Machine-learning estimates for materials that may not exist (not first-principles results):

Q: What does ML-DFT (r2SCAN) give for MgNi on amorphous HfSiO4 with 2 O/nm² between them (remark: a learned potential made the glass)?
A: The unrelaxed W_ad is 1.90 J/m2.

Q: What does ML-DFT (r2SCAN) give for the a-ZrO2/InTa interface, interfacial oxygen 7 nm⁻² (remark: a learned potential made the glass)?
A: The unrelaxed W_ad is 2.52 J/m2.

Q: What does ML-DFT (r2SCAN) give for the a-HfSiO4/Ir3Nb interface (remark: a learned potential made the glass)?
A: The unrelaxed W_ad is 1.44 J/m2.

Task: estimate the ML-DFT (r2SCAN) result for the a-HfO2/crystalline Nb3ZrN4 interface (remark: a learned potential made the glass).
Answer: unrelaxed W_ad 2.09 J/m2